Within ML-HSE06, the (100) surface of SbSi31O64 [C2] (from the bulk band edges) is found to have an ionization potential of 6.60 eV.

Within ML-r2SCAN+rVV10, a film of CaO (100) [Fm-3m] on WC (10-10) [P-6m2], fit 2 (remark: this method failed a lab check) is found to have a work of separation of 0.67 J/m².

Within ML-r2SCAN+rVV10, Ga2 Hg1 La9 Sr6 [C2/m] is found to have a formation energy of -0.14 eV/atom.

LaH2 on AlSb(001) was studied in ML-r²SCAN, where its interface energy equals -0.44 J/m².

Within ML-r2SCAN+rVV10, amorphous In44Te26S30 (remark: a learned potential made the glass) is found to have a Young's modulus of 34.6 GPa.

Within ML-r²SCAN, a-SiO2/(Li,Cs)Ox/a-HfO2 (Li:Cs = 75:25 in the interlayer) (remark: a learned potential made the glass; this method failed a lab check; the HfO2 is largely crystalline) is found to have a threshold shift of -1.398 V.

amorphous Sr-Si-Al-Sc-O (cation ratio Sr:Si:Al:Sc = 39:23:20:18) was studied in ML-r²SCAN (remark: a learned potential made the glass), where its estimated gap with tail states equals 4.15 eV.

Within ML-RPBE, the (101) face of O4 Ti1 Zr1 [Cmmm] is found to have an adsorption energy of H by RPBE of 0.29 eV.

Within ML-r²SCAN, a Tc3Ru electrode on a-Al2O3, interfacial oxygen 2 nm⁻² (remark: a learned potential made the glass; this method failed a lab check) is found to have an effective work function of 4.53 eV.

Within ML-HSE06, Zn2Ni9O13 [C2/m] is found to have an estimated band gap of 0.18 eV.

Within ML-r²SCAN, the (0001) face of tungsten hexaazide [P-3] is found to have an ionization potential of 6.80 eV.

Within ML-HSE06, a Co_Mg center in wurtz-stannite Cu2MgSiS4 (remark: further charges may be stable) is found to have a transition level above valence band (+1/0) of 0.01 eV.

Within an ML model of the study of a defect (r2SCAN, against HSE06's band edges, with one trapped carrier's self-interaction removed), a H_i center in O8 Sn3 Ti1 [Immm] (remark: further charges may be stable) is found to have a defect's formation energy in mid-gap, under the growth that favours it of -0.17 eV.

amorphous Al-Zn-O (cation ratio Al:Zn = 54:46) was studied in ML-r2SCAN+rVV10 (remark: a learned potential made the glass), where its formation energy equals -2.54 eV/atom.

Within ML-r²SCAN, O8 Te1 Zr3 [P-1] is found to have an electron effective mass of 1.94 m_e.

Within ML-r²SCAN, Ge3 Ir1 Sr1 [I4mm] is found to have a resistivity at 300 K of 27.6 μΩ cm.